Estimated by a model fitted to DFT

| formula | symmetry | system | method | migration barrier [eV] |
|---|---|---|---|---|
| silicon carbide | P63mc | Va_C-mediated As_C diffusion, 4H, q = +2 | ML-estimated r2SCAN meta-GGA | 5.3 |